Estimated by a model fitted to DFT

I4/mcm W2B(211) on Im-3m W(100)
functional: ML-predicted r2SCAN+rVV10
work of interfacial separation: 5.96 J/m2

P6/mmm AlB2(0001) on I4/mcm CuAl2(101)
functional: ML-predicted r2SCAN+rVV10
work of interfacial separation: 2.39 J/m2

F-43m TiPtSn(110) on Fm-3m NaBr(100)
functional: ML-predicted r2SCAN+rVV10
work of interfacial separation: 0.53 J/m2

LaCd(110)/Cr<sub>5</sub>B<sub>3</sub>(001)
functional: ML-predicted r2SCAN+rVV10
work of interfacial separation: 3.02 J/m2

DyH<sub>2</sub>(110)/Sr<sub>2</sub>SnS<sub>4</sub>(010)
functional: ML-predicted r2SCAN+rVV10
remark: this method failed a lab check: work of separation
work of interfacial separation: 0.9 J/m2

Fd-3m YIr2(100) on Fd-3m Ca2Ta2O7(100)
functional: ML-predicted r2SCAN+rVV10
remark: this method failed a lab check: work of separation
work of interfacial separation: 2.5 J/m2

YPt<sub>3</sub>(110)/Ba<sub>4</sub>Sb<sub>2</sub>O(001)
functional: ML-predicted r2SCAN+rVV10
remark: this method failed a lab check: work of separation
work of interfacial separation: 2 J/m2

CaF<sub>2</sub>(111)/Ag<sub>2</sub>SiS<sub>3</sub>(10-1)
functional: ML-predicted r2SCAN+rVV10
work of interfacial separation: 0.24 J/m2

NbSe<sub>2</sub>(0001)/Zn(0001)
functional: ML-predicted r2SCAN+rVV10
work of interfacial separation: 0.81 J/m2

P63/mmc WSe2(0001) on Pm-3m Ca3BiN(110)
functional: ML-predicted r2SCAN+rVV10
work of interfacial separation: 0.57 J/m2

Zn(0001)/Se(10-10)
functional: ML-predicted r2SCAN+rVV10
remark: this method failed a lab check: work of separation
work of interfacial separation: 0.55 J/m2

hexagonal Co(10-11)/AgInTe<sub>2</sub>(110)
functional: ML-predicted r2SCAN+rVV10
remark: this method failed a lab check: work of separation
work of interfacial separation: 1.72 J/m2

FeAs<sub>2</sub>(010)/Al<sub>4</sub>C<sub>3</sub>(0001)
functional: ML-predicted r2SCAN+rVV10
work of interfacial separation: 0.58 J/m2

film of RuAl(110) on MoSi<sub>2</sub>(001)
functional: ML-predicted r2SCAN+rVV10
remark: this method has passed no lab check, and failed one on pairs that react
work of separation (WoS): 4.2 J/m2

Pm-3m CoGa(110) on P4/mmm FePt(001)
functional: ML-predicted r2SCAN+rVV10
work of interfacial separation: 4.15 J/m2

P63/mmc Cd(10-11) on Fm-3m Co2MnSi(110)
functional: ML-predicted r2SCAN+rVV10
work of interfacial separation: 2.23 J/m2

Zn(10-10)/Mg<sub>2</sub>V<sub>2</sub>O<sub>7</sub>(010)
functional: ML-predicted r2SCAN+rVV10
remark: this method failed a lab check: work of separation
work of interfacial separation: 0.47 J/m2

film of Ni(001) on ZrSiO<sub>4</sub>(101)
functional: ML-predicted r2SCAN+rVV10
remark: this method failed a lab check: a work of adhesion's change between two substrates
work of separation (WoS): 1.53 J/m2

film of AgMg(110) on Bi<sub>2</sub>O<sub>3</sub>(−101)
functional: ML-predicted r2SCAN+rVV10
remark: this method failed a lab check: a work of adhesion's change between two substrates
work of separation (WoS): 1.04 J/m2

YCo<sub>5</sub>(10-10)/NiAl(110)
functional: ML-predicted r2SCAN+rVV10
work of interfacial separation: 3.81 J/m2

Mg<sub>3</sub>Sb<sub>2</sub>(0001)/BaO(100)
functional: ML-predicted r2SCAN+rVV10
work of interfacial separation: 1.13 J/m2

hexagonal La(0001)/RbHoSe<sub>2</sub>(10-11)
functional: ML-predicted r2SCAN+rVV10
remark: this method failed a lab check: work of separation
work of interfacial separation: 1.08 J/m2

SrMg<sub>2</sub>As<sub>2</sub>(0001)/KLaO<sub>2</sub>(10-14)
functional: ML-predicted r2SCAN+rVV10
work of interfacial separation: 0.91 J/m2

IrGe(001)/VRh<sub>3</sub>(110)
functional: ML-predicted r2SCAN+rVV10
work of interfacial separation: 3.89 J/m2

Fm-3m SrSe(100) on F-43m CdSe(110)
functional: ML-predicted r2SCAN+rVV10
work of interfacial separation: 0.36 J/m2

film of Ca(111) on PdCoO<sub>2</sub>(01−12)
functional: ML-predicted r2SCAN+rVV10
remark: this method has passed no lab check, and failed one on pairs that react
work of separation (WoS): 2.64 J/m2

P6/mmm MgB2(10-11) on Im-3m W(100)
functional: ML-predicted r2SCAN+rVV10
work of interfacial separation: 4.34 J/m2

Pnma PtGe(101) on R3m Sb2TeSe2(0001)
functional: ML-predicted r2SCAN+rVV10
remark: this method failed a lab check: work of separation
work of interfacial separation: 0.7 J/m2

Bi<sub>2</sub>S<sub>3</sub>(100)/CuGaSe<sub>2</sub>(101)
functional: ML-predicted r2SCAN+rVV10
work of interfacial separation: 0.33 J/m2

TiO<sub>2</sub>(110) (P4<sub>2</sub>/mnm)/Sr<sub>3</sub>V<sub>2</sub>O<sub>8</sub>(01-12)
functional: ML-predicted r2SCAN+rVV10
work of interfacial separation: 0.57 J/m2

P213 CoSi(111) on R-3m RbHoO2(0001)
functional: ML-predicted r2SCAN+rVV10
remark: this method failed a lab check: work of separation
work of interfacial separation: 0.59 J/m2

film of Re(0001) on Mo<sub>2</sub>C(101)
functional: ML-predicted r2SCAN+rVV10
remark: this method has passed no lab check, and failed one on pairs that react
work of separation (WoS): 4.54 J/m2